Estimates for ideal, clean interfaces

Task: estimate the ML-r2SCAN+rVV10 result for rhombohedral Ti2O3(0001)/delafossite PtCoO2(0001).
Answer: work of separation W_sep 5.16 J/m^2

Task: estimate the ML-r2SCAN+rVV10 result for Pm-3m Ni3Si(100) on Pm-3m FeNi3(110).
Answer: work of separation W_sep 4.58 J/m^2

Q: What does ML-r2SCAN+rVV10 give for hexagonal MnBi(10-10)/hexagonal TiB2(10-12)?
A: The work of separation W_sep is 2.23 J/m^2.

Q: What does ML-r2SCAN+rVV10 give for Fm-3m HfB12(111) on Pm-3m HfRu(111)?
A: The work of separation W_sep is 5.49 J/m^2.